Estimates for ideal, clean interfaces

Q: What does estimated r2SCAN+rVV10 give for cubic ScSe(100) on orthorhombic SrSnO<sub>3</sub>(001) (remark: this method failed a lab check: work of separation)?
A: The separation work is 2.4 J/m2.

Task: estimate the estimated r2SCAN+rVV10 result for orthorhombic IrSi(101) on cubic CoSi<sub>2</sub>(111).
Answer: separation work 3.2 J/m2

Q: What does estimated r2SCAN+rVV10 give for Pbca HfO2(001) on P21 HfZrO4(001) [ferroelectric hafnia (100)]?
A: The separation work is 3.2 J/m2.

Q: What does estimated r2SCAN+rVV10 give for R-3m PdCoO2(0001) on Pnma CaTiO3(001) (remark: this method failed a lab check: work of separation)?
A: The separation work is 1.9 J/m2.

Task: estimate the estimated r2SCAN+rVV10 result for fcc Ac(110) on tetragonal CuAu(110).
Answer: separation work 2.7 J/m2

Task: estimate the estimated r2SCAN+rVV10 result for A15 Nb<sub>3</sub>Te(100) on fcc Cu(100).
Answer: separation work 3 J/m2

Task: estimate the estimated r2SCAN+rVV10 result for α-Ta(110) on rhombohedral IrF<sub>3</sub>(10-14) (remark: this method failed a lab check: work of separation).
Answer: separation work 4.9 J/m2

Task: estimate the estimated r2SCAN+rVV10 result for orthorhombic Ag<sub>2</sub>O<sub>3</sub>(010) on spinel MgIn<sub>2</sub>S<sub>4</sub>(100).
Answer: separation work 2.2 J/m2

Q: What does estimated r2SCAN+rVV10 give for the Pd(001)–Sc<sub>2</sub>O<sub>3</sub>(110) interface (remark: this method failed a lab check: a work of adhesion's change between two substrates)?
A: The ideal work of separation (W<sub>sep</sub>) is 1.3 J/m2.

Q: What does estimated r2SCAN+rVV10 give for monoclinic Pt<sub>6</sub>Si<sub>5</sub>(001) on tetragonal CsAgO(110) (remark: this method failed a lab check: work of separation)?
A: The separation work is 0.8 J/m2.

Q: What does estimated r2SCAN+rVV10 give for Pnma Co2Si(001) on Cmc21 Si2N2O(110) (remark: this method failed a lab check: work of separation)?
A: The separation work is 2 J/m2.

Task: estimate the estimated r2SCAN+rVV10 result for tetragonal Y<sub>2</sub>BiO<sub>2</sub>(001) on CrB-type NiB(111).
Answer: separation work 2.8 J/m2

Task: estimate the estimated r2SCAN+rVV10 result for hexagonal NbSe<sub>2</sub>(0001) on cubic PtAl(111).
Answer: separation work 1.4 J/m2

Q: What does estimated r2SCAN+rVV10 give for hexagonal LaGa<sub>2</sub>(10-11) on tetragonal SrS<sub>2</sub>(112) (remark: this method failed a lab check: work of separation)?
A: The separation work is 1.5 J/m2.

Task: estimate the estimated r2SCAN+rVV10 result for Pm-3m TbHg(111) on P63/mcm Nb5N6(0001).
Answer: separation work 3.4 J/m2

Q: What does estimated r2SCAN+rVV10 give for tetragonal Cr<sub>5</sub>B<sub>3</sub>(001) on orthorhombic Bi<sub>2</sub>SiO<sub>5</sub>(100) (remark: this method failed a lab check: work of separation)?
A: The separation work is 4 J/m2.

Q: What does estimated r2SCAN+rVV10 give for Pb(001) on Pd2Si(0001) (Fe2P structure) (remark: this method has passed no lab check, and failed one on pairs that react)?
A: The ideal work of separation (W<sub>sep</sub>) is 1.8 J/m2.

Q: What does estimated r2SCAN+rVV10 give for cubic TbHg(111) on fcc Pt(100)?
A: The separation work is 4.6 J/m2.

Task: estimate the estimated r2SCAN+rVV10 result for the Tl(0001)–ZnTiO<sub>3</sub>(0001) interface (remark: this method failed a lab check: a work of adhesion's change between two substrates).
Answer: ideal work of separation (W<sub>sep</sub>) 0.7 J/m2

Q: What does estimated r2SCAN+rVV10 give for P63/mmc Sr(10-11) on R-3m Cs2O(10-14) (remark: this method failed a lab check: work of separation)?
A: The separation work is 0.9 J/m2.

Task: estimate the estimated r2SCAN+rVV10 result for orthorhombic Cu<sub>3</sub>Sn(100) on orthorhombic BaPd(010).
Answer: separation work 1.4 J/m2

Q: What does estimated r2SCAN+rVV10 give for L21 Co<sub>2</sub>FeSi(110) on hexagonal InN(11-20) (remark: this method failed a lab check: work of separation)?
A: The separation work is 2.6 J/m2.

Task: estimate the estimated r2SCAN+rVV10 result for hexagonal NiAs(10-10) on tetragonal CuInSe<sub>2</sub>(110) (remark: this method failed a lab check: work of separation).
Answer: separation work 0.6 J/m2

Q: What does estimated r2SCAN+rVV10 give for cubic GeTe(111) on cubic SrO(100)?
A: The separation work is 0.7 J/m2.

Q: What does estimated r2SCAN+rVV10 give for cubic ZrRu(110) on cubic LaSn<sub>3</sub>(100)?
A: The separation work is 2.9 J/m2.

Task: estimate the estimated r2SCAN+rVV10 result for orthorhombic IrGe(001) on monoclinic BiVO<sub>4</sub>(010) (remark: this method failed a lab check: work of separation).
Answer: separation work 1.2 J/m2

Q: What does estimated r2SCAN+rVV10 give for orthorhombic PtF<sub>4</sub>(100) on tetragonal AgLaOS(001)?
A: The separation work is 1.4 J/m2.

Q: What does estimated r2SCAN+rVV10 give for marcasite-type NiSb<sub>2</sub>(101) on tetragonal InGaSb<sub>2</sub>(001) [zincblende (100)] (remark: this method failed a lab check: work of separation)?
A: The separation work is 1.1 J/m2.

Q: What does estimated r2SCAN+rVV10 give for orthorhombic NbB(111) on B2 ErMg(111)?
A: The separation work is 3.2 J/m2.

Q: What does estimated r2SCAN+rVV10 give for tetragonal PbTiO<sub>3</sub>(210) on β-YSF(10-10)?
A: The separation work is 1.1 J/m2.

Q: What does estimated r2SCAN+rVV10 give for P-62m SrP(10-10) on Pm-3m SrZrO3(100)?
A: The separation work is 1.3 J/m2.

Q: What does estimated r2SCAN+rVV10 give for C2/m Pt3Si(10-1) on Im-3m Ta(110)?
A: The separation work is 4.9 J/m2.